| crystal | symmetry | functional | interband ε_2 at 3 eV |
|---|---|---|---|
| tetragonal Zn4Co9Ge3O8 | No. 111 | ML-r2SCAN | 7.8 |
| orthorhombic NbTa2Si | No. 63 | ML-r2SCAN | 17.6 |
| MgMn3 | Pm-3m | ML-r2SCAN | 10.6 |
| Bi8SiO3S3 | R-3m | ML-r2SCAN+rVV10 | 17.1 |
| orthorhombic LaTi5CuSi3Ge4 | No. 31 | ML-r2SCAN | 15.6 |
| cubic La3SnB | No. 221 | ML-r2SCAN | 12.2 |
| tetragonal LaHfZrAu2 | No. 119 | ML-r2SCAN | 10.3 |
| monoclinic Ir5Ge2 | No. 15 | ML-r2SCAN | 20.2 |